monoclinic La10Si6RhS24F10 (C2/c, No. 15), at 300 kelvin | ML-r2SCAN | heat capacity weighted anharmonic linewidth percent of frequency 2.5
orthorhombic BaSrRu4 (Pmmm, No. 47) | ML-r2SCAN | vibrational free energy (600 K) -206 meV/atom